Within ML-HSE06, Te on P's site in InSiP3 (Pnma) (remark: further charges may be stable) is found to have a (+1/0) thermodynamic transition level above the valence band edge of 0.43 eV. carbon in hexagonal close-packed cobalt at 800 K was studied in ML-r²SCAN, where its free energy change per solute atom on segregation from the bulk to grain boundaries equals -0.54 eV. Within ML-r²SCAN, Mg3Zr2Ge6Au16 (P4/mbm, tetragonal) is found to have a shear modulus of elasticity of 24.0 GPa. Within ML-r²SCAN, K3MgTiBr9 (P21/m) is found to have a high-frequency dielectric constant ε∞ (r2SCAN) of 3.47. CsTi2TaS6 (P-62m, hexagonal) was studied in ML-r²SCAN, where its enthalpy of formation equals -1.54 eV atom⁻¹. Fm-3m Ir(111) on R-3m Bi2Te3(0001) was studied in ML-r2SCAN+rVV10 with HSE06 band edges (remark: this method failed a lab check), where its n-type Schottky barrier height equals -0.65 eV. WSF3 (P212121) (at 300 K) was studied in ML-r2SCAN+U, where its κL (isotopically pure) equals 1.84 W/(m·K). MnNb on amorphous Al2O3 with 7 O/nm² between them was studied in ML-r²SCAN (remark: a learned potential made the glass; this method failed a lab check), where its WF_eff equals 4.69 eV. Ho5Os4Ge10 (C2/m) was studied in ML-r²SCAN, where its B0 equals 125 GPa. NaAlOSe (Pmc21, orthorhombic) was studied in ML-r²SCAN, where its valence-band hole effective mass equals 1.38 m₀. TaIr3Se4 (P31m) was studied in ML-r²SCAN, where its enthalpy of formation equals -0.32 eV atom⁻¹. Within ML-r²SCAN, Ba2CdPt2In3 (Cm) is found to have an enthalpy of formation of -0.72 eV atom⁻¹. Within ML-r²SCAN, MoGeV (Imma) is found to have an intraband plasma frequency of 3.41 eV. Within ML-r2SCAN+rVV10 with HSE06 band edges, cubic KNiF3 (100) on tetragonal NiF2 (100) is found to have a band offset VBM(KNiF3) − VBM(NiF2) of -0.01 eV. Within ML-r2SCAN+rVV10, Co (0001)/rock salt-structured ZrN (110) (remark: this method failed a lab check) is found to have a work of separation of 3.41 J/m². Within ML-HSE06, the (110) face of popovite (Cu5O2(AsO4)2) (from the bulk band edges) is found to have an ionization potential of 7.64 eV. BaSr2PbTe4 (Pmmm) was studied in ML-r²SCAN, where its B0 equals 34.9 GPa. Within ML-r²SCAN, 6H-SiC (000-1) covered by CoAl is found to have a specific interfacial energy of 1.69 J/m². The (105) face of Rb2P2S6 (Immm, orthorhombic) was studied in ML-r²SCAN, where its ionization potential equals 5.52 eV. Sc3IrSi3 (C2/m) was studied in ML-HSE06, where its predicted Eg equals 0.00 eV. The point defect As_Se in CdIn4As4Se (R3m, rhombohedral) was studied in ML-DD-RSH-CAM (remark: further charges may be stable), where its (0/-1) thermodynamic transition level above the valence band edge equals 0.01 eV. Within ML-r2SCAN+U, Ca2VTaO6 (Immm, orthorhombic) is found to have a CBM effective mass of 1.16 m₀. LaTiSi3 (P63/mmc) was studied in ML-r²SCAN, where its intraband plasma frequency equals 2.86 eV. Within ML-HSE06, K on Ba's site in BaSi2O5 (Cmce) (remark: further charges may be stable) is found to have a (0/-1) thermodynamic transition level above the valence band edge of 0.62 eV. C9H12O3Tc (P21, monoclinic) was studied in ML-r2SCAN+rVV10, where its shear modulus of elasticity equals 5.7 GPa. The (010) face of Sn2WO4 (Pnc2, orthorhombic) was studied in ML-r2SCAN+rVV10, where its surface energy σ equals 0.39 J/m². Au (111)/orthorhombic perovskite-structured CaZrO3 (001) was studied in ML-r2SCAN+rVV10 with HSE06 band edges, where its n-type Schottky barrier height equals 2.66 eV. Mg4Au3Zn4 (Imm2, orthorhombic) was studied in ML-r²SCAN, where its enthalpy of formation equals -0.34 eV atom⁻¹. Within ML-r²SCAN, Ba2ZnO2Cl2 (I4/mmm) is found to have a shear modulus of elasticity of 29.2 GPa. Within ML-HSE06, P on S's site in RuS2 (Pa-3) (remark: further charges may be stable) is found to have a (+1/0) thermodynamic transition level above the valence band edge of 0.40 eV. Within ML-r2SCAN with HSE06's shift, a-HfO2-Al2O3-Y2O3 (molar ratio 72.6:21.7:5.7) (remark: a learned potential made the glass; this method failed a lab check) is found to have a predicted Tauc gap of 5.66 eV. SrHfO3/CaSnO3 on LaInO3(001) was studied in an ML model of a dielectric-dependent hybrid with spin–orbit coupling (remark: this method failed a lab check), where its band offset CBM(CaSnO3) − CBM(SrHfO3) equals -2.29 eV.